Machine-learning estimates, not calculations

| Crystal | Space group | Case | Theory | Remark | Result |
|---|---|---|---|---|---|
| bixbyite In2O3 | Ia-3 | vacancy of O next to interstitial Cu | surrogate HSE06 hybrid DFT | shallow levels aren't counted | (+3/+4) CTL above the VBM 0.65 eV |
| 4H-SiC | - | Si_C–Cu_i | ML-HSE06 hybrid DFT | - | complex binding energy for p-type limit, EF = Ev (> 0 is attractive) 0.2 eV |
| HfO2 | Pca21 | Sn on Hf's site next to W on Hf's site | surrogate HSE06 hybrid DFT | - | complex binding energy for EF = Ev + Eg/2 (> 0 is attractive) 0.21 eV |
| bixbyite Y2O3 | - | Mg_Y–Sn_Y | ML-estimated HSE06 hybrid DFT | - | complex binding energy for (Mg_Y–Sn_Y)′′′ from Mg_Y′ + Sn_Y′′ (> 0 is attractive) -0.29 eV |
| rock-salt MgO | #225 | nickel hopping between interstitial positions, singly positive | ML-r2SCAN meta-GGA | - | migration barrier 0.28 eV |
| alpha-Al2O3 | #167 | Na_Al–Be_i | ML-HSE06 hybrid DFT | shallow levels aren't counted | (+1/+2) CTL below the CBM 7.77 eV |
| beta-Si3N4 | #176 | Ga_N–Vac_Si | ML-HSE06 hybrid DFT | - | complex binding energy for (Ga_N–Vac_Si)^{•••} from Ga_N^{•••} + Vac_Si^{×} (> 0 is attractive) 8.28 eV |
| wurtzite AlN | P63mc | Al on N's site next to Sb on Al's site | estimated HSE06 hybrid DFT | - | complex binding energy for (Al_N–Sb_Al)^{••••••} from Al_N^{••••} + Sb_Al^{••} (> 0 is attractive) -2.07 eV |
| alpha-quartz SiO2 | - | As_Si–Nb_Si | ML-estimated HSE06 hybrid DFT | - | complex binding energy for (As_Si–Nb_Si)′ from As_Si′ + Nb_Si^{×} (> 0 is attractive) 1.12 eV |
| h-BN | P63/mmc | Ca on B's site next to Y on B's site | surrogate HSE06 hybrid DFT | - | complex binding energy for (Ca_B–Y_B)′ from Ca_B′ + Y_B^{×} (> 0 is attractive) 0.68 eV |
| monoclinic HfZrO4 | #7 | F_O–K_Hf, chemically ordered alloy | estimated HSE06 hybrid DFT | shallow levels aren't counted | (0/+1) CTL above the VBM 0.92 eV |
| rutile SnO2 | - | Al_Sn–Mn_i | ML-HSE06 hybrid DFT | - | complex binding energy for EF = Ev + Eg/2 (> 0 is attractive) 1.99 eV |